Compound  Symmetry  System  Functional  Remark  Trap level Et − Ev (+1/0) [eV]
tin dioxide  P4₂/mnm, No. 136  As_Sn  ML-r2SCAN with HSE06 band edges  further charges may be stable  2.75
hafnium disulfide  Pnma, No. 62  Nb_Hf  ML-DFT-HSE06  further charges may be stable  1.02
zinc aluminate  Fd3̄m, No. 227  Oᵢ  ML-DFT-HSE06  further charges may be stable  0.97
ordered Mg₀.₇₅Cd₀.₂₅Br₂  R3̄m, No. 166  Se_Br  ML-DFT-HSE06  further charges may be stable  1.16
BiCa₃N  Pm3̄m, No. 221  Y_Ca  ML-r2SCAN with HSE06 band edges  further charges may be stable  1.04
Lu3YO6  R-3  Zr on Y's site  ML-DFT-HSE06  further charges may be stable  5.20
Hf₂GaSbO₈  Immm, No. 71  W_Ga  ML-DFT-HSE06  further charges may be stable  3.24
tin(II) hydrogen phosphate  P2₁/c, No. 14  V_O  ML-DFT-HSE06  further charges may be stable  1.27
Ba2InTaO6  Fm-3m  O vacancy  ML-DD-RSH-CAM  further charges may be stable  3.91
InAg₂BTe₄  I4̄, No. 82  V_B  ML-r2SCAN with HSE06 band edges  further charges may be stable  0.12
WMoZn₄Se₇O  P1̄, No. 2  Seᵢ  ML-r2SCAN with HSE06 band edges  further charges may be stable  0.30
yttrium niobate  I4₁/a, No. 88  Zr_Y  ML-DFT-HSE06  further charges may be stable  4.48
boron thiophosphate  I222, No. 23  F_S  ML-DFT-HSE06  further charges may be stable  1.02
VMgCuO₄  Cmcm, No. 63  Hᵢ  ML-DFT-HSE06  further charges may be stable  0.94
magnesium germanium nitride  Pna2₁, No. 33  Fe_Mg  ML-r2SCAN with HSE06 band edges  further charges may be stable  2.17
MgSr₂BaSi₂O₈  P3̄m1, No. 164  Eu_Sr  ML-DFT-HSE06  further charges may be stable  2.68
Be₂Ge₂AsP₃  C2, No. 5  Te_As  ML-DFT-HSE06  further charges may be stable  1.43
MoW₂Se₆  P6̄m2, No. 187  Hᵢ  ML-DFT-HSE06  further charges may be stable  1.17
GaLi₃K₆Sb₄  P6₃/mmc, No. 194  Sbᵢ  ML-DFT-HSE06  further charges may be stable  0.36
Ti₄Lu₂O₁₁  C2/c, No. 15  Nb_Ti  ML-DD-RSH-CAM  further charges may be stable  4.78
Zn₂SrSi₂O₇  Cmcm, No. 63  P_Si  ML-DFT-HSE06  further charges may be stable  5.03
zirconia  P2₁/c, No. 14  Zrᵢ  ML-DFT-HSE06  further charges may be stable  4.46
krieselite (Al₂GeO₄F₂)  -  vanadium replacing Al  ML-DFT-HSE06  further charges may be stable  2.34